Machine-learning estimates, not calculations

Calculations on trigonal silica(10-11) with a Mo5Ge3(110) overlayer with ML-predicted r2SCAN+rVV10 (remark: this method failed a lab check: work of separation) yield a work of separation of 2.84 J/m².
With ML-predicted r2SCAN+rVV10, we obtain for P63/mmc Tc(0001) on Cmcm HfSi2(001) a work of separation of 4.35 J/m².
Calculations on the zircon-structured hafnium silicate (100)/titanium(0001) interface with ML-predicted r2SCAN+rVV10 (remark: this method failed a lab check: a work of adhesion's change between two substrates) yield a work of separation of 1.95 J/m².
Calculations on zinc oxide (0001)B with a NaRhO2(0001) overlayer with ML-predicted r2SCAN+rVV10 yield a work of separation of 2.07 J/m².